The following values are all machine-learning estimates of the named functional's results, rather than calculations or measurements. Some random noise has been added.

For an extra molybdenum atom between lattice sites at the boundary between Si(001) and a film of YPt2 (remark: an idealized interface), ML-r2SCAN meta-GGA gives the segregation energy (minimum dopant energy over interface sites minus its energy within the semiconductor) as -2.1 eV.
Property: work of separation after relaxation; system: CoSi(110) coated with Cu(001), with nitrogen at a coverage of 0.56 ML at the boundary (remark: this method has passed no lab check, and failed one on pairs that react); ML-r2SCAN+rVV10 value: about 1.9 J m⁻².
Modelling a silicon–silicon defect pair (Si_Ge–Si_Ge) in α-quartz GeO2 (P3121) with ML-HSE06 hybrid DFT, one finds that the E_bind (energy released on pairing) for neutral defects is 0.49 eV.
Checked the ML-r2SCAN meta-GGA relaxed work of separation for an interface holding nitrogen at 0.90 monolayer coverage between Sn(100) and W-ended W2B(001) (remark: not checked against measurements) and got 0.9 J m⁻².
The ML-r2SCAN meta-GGA prediction for the interfacial dopant segregation energy of the chromium interstitial sitting between the Pd3B film and the Si(001) surface (remark: an idealized interface) is -2.20 eV.
The association energy (neutral pair from neutral constituents, positive if bound) for a pair made of substitutional Zr on the Si site and substitutional Fe on the Ge site (Zr_Si–Fe_Ge) in zinc-blende SiGe (atomically ordered alloy), according to ML-HSE06 hybrid DFT, is 1.4 eV.
Estimated association energy (neutral pair from neutral constituents, positive if bound) for B on Sn's site next to Ta on Sn's site in alpha-SnO (P4/nmm) (ML-HSE06 hybrid DFT): 0.0 eV.
Note that the ML-r2SCAN meta-GGA segregation energy (dopant energy at the best interface site minus that inside the semiconductor) for an extra tungsten atom between lattice sites at the buried interface of Lu-covered SiGe(001) (remark: an idealized interface) is -1.64 eV.
For reference, the ML-r2SCAN meta-GGA work of separation for the TiN(001)/MgTiO3(10-14) interface with 5.3 boron atoms per square nanometre (remark: not checked against measurements) is 1.07 J m⁻².
The predicted pair binding energy (neutral defects, energy released on pairing) for the (W_i + Li_i) complex in Ge, using ML-HSE06 hybrid DFT, is about 0.7 eV.
System: a pair made of a tantalum-for-germanium substitution and an iron interstitial (Ta_Ge–Fe_i) in zincblende Si0.5Ge0.5 (an ordered alloy); functional: ML-HSE06 hybrid DFT; binding energy (positive if they attract) (between neutral defects): 0.98 eV.
In ML-r2SCAN+rVV10, the work of separation (relaxed, with the impurity staying on whichever surface gives the lower energy) associated with Tl(0001) bonded to TaSi2(10-11) with sulfur at an areal density of 3.4 nm^-2 in between (remark: this method has passed no lab check, and failed one on pairs that react) is about 0.96 J m⁻².
